Learned estimates of DFT results for real and hypothetical materials

Na (110)/V$_2$C (110) stack
functional: ML-r2SCAN+rVV10
film–substrate separation: 2.06 angstrom

Pd (001)/YPO$_4$ (100) stack
functional: ML-r2SCAN+rVV10
film–substrate separation: 1.94 angstrom

Pd (001)/TiN (110) stack
functional: ML-r2SCAN+rVV10
film–substrate separation: 2.00 angstrom

Sn (100)/Mo$_2$C (110) stack
functional: ML-r2SCAN+rVV10
film–substrate separation: 1.82 angstrom

Ag (111)/TeO$_2$ (100) stack
functional: ML-r2SCAN+rVV10
film–substrate separation: 2.48 angstrom

Al3Sc(111) on LiCl(001) (rock salt structure)
functional: ML-r2SCAN+rVV10
film–substrate separation: 3.07 angstrom

Cu (111)/RuO$_2$ (101) stack
functional: ML-r2SCAN+rVV10
film–substrate separation: 1.59 angstrom

K (110)/ZnTiO$_3$ (0001) stack
functional: ML-r2SCAN+rVV10
film–substrate separation: 1.56 angstrom

Pb (001)/TiN (110) stack
functional: ML-r2SCAN+rVV10
film–substrate separation: 2.41 angstrom

Li (110)/MoB$_2$ (01$\bar{1}$2) stack
functional: ML-r2SCAN+rVV10
film–substrate separation: 1.47 angstrom

Cu$_3$Au (111)/Sc$_2$O$_3$ (110) stack
functional: ML-r2SCAN+rVV10
film–substrate separation: 2.09 angstrom

Zn (0001)/HfN (001) stack
functional: ML-r2SCAN+rVV10
film–substrate separation: 2.62 angstrom